Estimated by a model fitted to DFT

With estimated r2SCAN+rVV10, we obtain for Pd20Te7(11-20) deposited on Li2Te(110) (remark: this method failed a lab check: work of separation) a work of separation of 0.85 J/m².
With estimated r2SCAN+rVV10, we obtain for P63/mmc Ti2GaN(0001) on P42/mnm CoGa3(001) a work of separation of 4.06 J/m².